Learned estimates of DFT results for real and hypothetical materials (not first-principles results).

At the ML-r2SCAN level, Cs₄ScAlO₂F₆ in P4̄3m shows an optical permittivity ε_opt of 2.52. At the ML-r2SCAN+U and HSE06 level, calcium titanium oxide (CaTi₂O₄) in Pban shows an optical permittivity ε_opt of 4.74. At the ML-r2SCAN level, LiVP₂Se₆ in C2 shows an electronic contribution to the dielectric constant from r2SCAN of 7.93. At the ML-r2SCAN level, lead neptunium oxide (Pb₂NpO₅) in Immm shows an electronic contribution to the dielectric constant from r2SCAN of 5.69. According to ML-r2SCAN, Li2MgSiO4 in Pc has an optical permittivity ε_opt of 2.57. According to ML-HSE06, on the structure from r2SCAN+U, Sc₂AsWO₆ in Fm3̄m has an optical permittivity ε_opt of 6.40. According to ML-r2SCAN, YTaCoW2N7 in Pmc21 has an electronic contribution to the dielectric constant from r2SCAN of 13.6. According to ML-HSE06, CaNb₂O₆ (calcium metaniobate) in Pm3̄ has an optical permittivity ε_opt of 5.22. At the ML-HSE06 level, Sc(NAg3)Br3 in P-1 shows an optical permittivity ε_opt of 4.97. According to ML-PBE0, strontium beryllium hafnium oxide (SrBeHf₇O₁₆) in P1 has an optical permittivity ε_opt of 3.96. According to ML-HSE06, hafnium zirconium zinc oxide (HfZr₂Zn₆O₁₂) in I4̄2m has an optical permittivity ε_opt of 3.92. According to ML-r2SCAN+U and HSE06, sodium manganese oxide (Na₂MnO₂) in C2/c has an optical permittivity ε_opt of 3.13. At the ML-r2SCAN and HSE06 level, RbAsP₂O₈ in P3̄ shows an optical permittivity ε_opt of 2.59. At the ML-HSE06 level, Tl2ZnF4 in I4/mmm shows an optical permittivity ε_opt of 3.27. At the ML-r2SCAN and HSE06 level, indium gallium oxide (InGa₃O₆) in P2₁/c shows an optical permittivity ε_opt of 3.74. At the ML-HSE06 level, NH₃ (azane) in Cmcm shows an optical permittivity ε_opt of 2.36. At the ML-HSE06, on the structure from r2SCAN+U level, CoSiNb2O8 in C2/m shows an optical permittivity ε_opt of 4.95. According to ML-r2SCAN, Sr₂La₂S₅N₄O₄ in P3m1 has an optical permittivity ε_opt of 3.87. According to ML-HSE06, Ni₂Te₃O₈ in C2/c has an optical permittivity ε_opt of 4.16. At the ML-B3LYP level, Ce₇InH₃O₁₇ in P3₁21 shows an optical permittivity ε_opt of 4.70. According to ML-r2SCANh, FeTiO₃ (iron titanium trioxide) in R3m has an optical permittivity ε_opt of 5.76. At the ML-HSE06 level, Ca₃Cd₂O₂N₂ in R3̄m shows an optical permittivity ε_opt of 5.13. According to ML-HSE06, CsZnCl3 in Pm-3m has an optical permittivity ε_opt of 3.33. According to ML-HSE06, YMg₃AsP₂ in R3m has an optical permittivity ε_opt of 8.3. At the ML-r2SCAN level, Hf₂ON₂ in C2/m shows an electronic contribution to the dielectric constant from r2SCAN of 6.55. At the ML-r2SCAN level, intermetallic Ho₃Ag₃Bi₄ in I4̄3d shows an electronic contribution to the dielectric constant from r2SCAN of 26.5. According to ML-r2SCAN, Y3GaO6 in Cmc21 has an electronic contribution to the dielectric constant from r2SCAN of 3.85. According to ML-r2SCAN, YGa₆Sb₉O₂₄ in Pm has an optical permittivity ε_opt of 4.43. At the ML-HSE06 level, RbAgHfS3 in P21/m shows an optical permittivity ε_opt of 5.28. According to ML-HSE06, Gd₃SbO₇ in C2/c has an optical permittivity ε_opt of 3.87. According to ML-r2SCAN, cesium gadolinium fluoride (CsGdF₄) in Pnma has an optical permittivity ε_opt of 2.37. According to ML-r2SCAN, Ba₂LuYHO₅ in P1 has an electronic contribution to the dielectric constant from r2SCAN of 4.10.